Approximate values: calculated results with some random noise added.

Using approximate r2SCAN, we find that the migration barrier (along [1 0 0]) for interstitial magnesium (Mg(i)) diffusion in monoclinic ordered Hf0.5Zr0.5O2 (Pc, ordered ferroelectric, q = +2) is about 2.32 eV.
For interstitial tungsten (W(i)) diffusion in cubic gallium arsenide (GaAs) (F-43m, zinc-blende, q = 0) (remark: At the highest saddle the closed shell isn't the lowest electronic state; If the spin changes on the way, to 2 unpaired electrons, the barrier in r2SCAN in the smaller cell could be as low as 1.54 eV), the approximate HSE06 migration barrier (in all three dimensions) is about 2.3 eV.
Our approximate HSE06 estimate of the migration barrier (in all three dimensions) for Au migration by the interstitial mechanism in Ge (Fd-3m, diamond-cubic, charge +1) is about 0.25 eV.
Our approximate r2SCAN estimate of the migration barrier (within the (0 0 1) plane) for migration of the N(O)–V(O) pair in trigonal lanthanum oxide (La2O3) (P-3m1, hexagonal, q = -1) (remark: At the highest saddle the closed shell isn't the lowest electronic state) is 2.24 eV.
When migration of the In(Ge)–V(Ge) pair in tetragonal germanium dioxide (GeO2) (P4_2/mnm, rutile, q = -5) (remark: The guest and the vacancy have formal charges of one sign, so they may repel, and be kept together only by the definition) is treated with approximate r2SCAN, the migration barrier (along [1 -1 0]) is 2.94 eV.
Entry for interstitial hafnium (Hf(i)) diffusion in cubic boron nitride (BN) (F-43m, zinc-blende, q = +2): approximate HSE06 migration barrier (in all three dimensions) = 4.05 eV.
Based on approximate r2SCAN, the migration barrier (in all three dimensions) for vanadium migration by the interstitial mechanism in Si (Fd-3m, diamond-cubic, charge 0, unpaired electrons: 1) (remark: If the spin changes on the way, to 5 unpaired electrons, the barrier in r2SCAN could be as low as 1.18 eV; In HSE06 the form with 5 unpaired electrons is 0.09 eV lower, and its own barrier is 1.00 eV; If the spin changes on the way, to 3 unpaired electrons, the barrier in r2SCAN could be as low as 1.38 eV; If the spin changes on the way, to 3 unpaired electrons, the barrier in HSE06 could be as low as 1.12 eV) is estimated at 1.29 eV.
This section concerns migration of the O(Si)–V(Si) pair in cubic silicon (Si) (Fd-3m, diamond-cubic, q = -1, unpaired electrons: 1) (remark: The program warned of excitonic_instability at the lowest form or on the highest hop, so an electronic state may not be the lowest; In HSE06 the form with 3 unpaired electrons is 0.09 eV lower, and its own barrier is 2.28 eV), whose migration barrier (in all three dimensions) in approximate r2SCAN is 1.91 eV.
Checked the approximate HSE06 migration barrier (in all three dimensions) for interstitial chlorine (Cl(i)) diffusion in rhombohedral lanthanum aluminate (LaAlO3) (R-3c, rhombohedral, q = +1) and got about 1.78 eV.
Going by approximate r2SCAN, the migration barrier (within the (0 0 1) plane) for migration of the C(N)–V(N) pair in hexagonal aluminum nitride (AlN) (P6_3mc, wurtzite, q = 0) should be 4.88 eV.
Within the approximate r2SCAN approximation, the migration barrier (in all three dimensions) for migration of the La(In)–V(In) pair in cubic indium phosphide (InP) (F-43m, zinc-blende, q = -3) (remark: The r2SCAN search in 216 sites also met a path whose top is at only about 1.9 eV) takes the value about 2.2 eV.
The predicted migration barrier (along [0 0 1]) for interstitial magnesium (Mg(i)) diffusion in tetragonal titanium dioxide (TiO2) (P4_2/mnm, rutile, q = +2), using approximate HSE06, is about 0.24 eV.
We consider interstitial magnesium (Mg(i)) diffusion in rhombohedral lanthanum aluminate (LaAlO3) (R-3c, rhombohedral, q = +2) (remark: 2 of the search's elastic bands or relaxations gave no result, which could hide a lower path), for which the approximate HSE06 migration barrier (in all three dimensions) is about 0.7 eV.
The migration barrier (within the (0 0 1) plane) for Cr migration by the interstitial mechanism in GaN (P63mc, wurtzite, charge +3, unpaired electrons: 3), according to approximate r2SCAN, is about 2.07 eV.
